Estimates for ideal, clean interfaces

Formula, Theory, Remark, Work of separation [J/m²]
Fm-3m LiH(100)/C2/m BiSe2(100), surrogate r²SCAN+rVV10, -, 0.41
Pm-3m PbTiO3(110)/F-43m GaSb(110), surrogate r²SCAN+rVV10, -, 0.54
Im-3m Mo(110)/Fm-3m Al(100), surrogate r²SCAN+rVV10, -, 4.33
Fm-3m Ca(111)/R-3 YI3(0001), surrogate r²SCAN+rVV10, this method failed a lab check: work of separation, 0.3